| Crystal | Functional | Remark | Young's modulus [GPa] |
|---|---|---|---|
| Ge0.4H0.26C0.19Cu0.15 glass (2.408 g/cm3) | ML-r2SCAN+rVV10 | a learned potential made the glass | 124 |
| aluminum hafnium oxynitride glass (Al0.82Hf0.18O0.812N0.519) | ML-r2SCAN+rVV10 | a learned potential made the glass | 181 |
| non-crystalline W0.68Ti0.17Bi0.15 | ML-r2SCAN | a learned potential made the glass; the modulus is about 15% above a fully relaxed glass's | 128 |
| non-crystalline Fe0.81As0.1Si0.09 | ML-r2SCAN | a learned potential made the glass; the modulus is about 15% above a fully relaxed glass's | 134 |
| amorphous Ge32Sb24W33Se11 | ML-r2SCAN+rVV10 | a learned potential made the glass | 77 |
| amorphous Si47Li46H7 at 2.066 g/cm³ | ML-r2SCAN+rVV10 | a learned potential made the glass | 63 |
| In0.67W0.18Mg0.15O1.7 glass | ML-r2SCAN+rVV10 | a learned potential made the glass | 95 |
| amorphous Hf65Ti19Bi16 oxide | ML-r2SCAN+rVV10 | a learned potential made the glass | 124 |
| Te0.57Si0.24Zr0.19Ox glass | ML-r2SCAN+rVV10 | a learned potential made the glass | 55 |
| aluminum hafnium germanium oxynitride glass (Al0.44Hf0.29Ge0.27O1.526N0.17) | ML-r2SCAN+rVV10 | a learned potential made the glass | 134 |
| zirconium silicon oxynitride glass (Zr0.69Si0.31O1.31N0.46) | ML-r2SCAN+rVV10 | a learned potential made the glass | 131 |
| amorphous B81H14N5 at 2.280 g/cm³ | ML-r2SCAN+rVV10 | a learned potential made the glass | 313 |
| amorphous As oxide | ML-r2SCAN+rVV10 | a learned potential made the glass | 43.7 |
| aluminum titanium oxynitride glass (Al0.58Ti0.42O1.286N0.282) | ML-r2SCAN+rVV10 | a learned potential made the glass | 156 |
| silicon-hydrogen glass (38 at.% Si and 62 at.% H, 1.691 g/cm3) | ML-r2SCAN+rVV10 | a learned potential made the glass | 35.5 |
| amorphous As12Ge26Bi62 | ML-r2SCAN+rVV10 | a learned potential made the glass | 32.1 |
| amorphous B51Mg25Si14Hf10 oxide | ML-r2SCAN+rVV10 | a learned potential made the glass | 73 |
| amorphous Al76Co20Lu4 oxide | ML-r2SCAN+rVV10 | a learned potential made the glass | 150 |
| Sc0.9Si0.1O1.55 glass | ML-r2SCAN+rVV10 | a learned potential made the glass | 132 |
| Ge0.67Te0.13Si0.1S0.1 glass | ML-r2SCAN+rVV10 | a learned potential made the glass | 62 |
| amorphous Ni80P15Ti5 | ML-r2SCAN | a learned potential made the glass; the modulus is about 15% above a fully relaxed glass's | 123 |
| amorphous In50Zn32Mg18 oxide | ML-r2SCAN+rVV10 | a learned potential made the glass | 107 |
| amorphous In65Ga22Zn13 oxide | ML-r2SCAN+rVV10 | a learned potential made the glass | 108 |
| Ta0.63Si0.31Zr0.06O2.31 glass | ML-r2SCAN+rVV10 | a learned potential made the glass | 81 |
| Li0.65Ti0.35O1.02 glass | ML-r2SCAN+rVV10 | a learned potential made the glass | 90 |
| S0.93As0.07 glass | ML-r2SCAN+rVV10 | a learned potential made the glass | 10.6 |
| Zr0.43Al0.35Hf0.22O1.82 glass | ML-r2SCAN+rVV10 | a learned potential made the glass | 146 |
| La0.57Ti0.43O1.71 glass | ML-r2SCAN+rVV10 | a learned potential made the glass | 91 |
| La0.5B0.5Ox glass | ML-r2SCAN+rVV10 | a learned potential made the glass | 72 |
| Ge0.43Ti0.35Ta0.22O2.11 glass | ML-r2SCAN+rVV10 | a learned potential made the glass | 74 |
| amorphous Co34Fe18B44Nb4 | ML-r2SCAN | a learned potential made the glass; the modulus is about 15% above a fully relaxed glass's | 230 |
| amorphous Si63Zr25Cr12 oxide | ML-r2SCAN+rVV10 | a learned potential made the glass | 69 |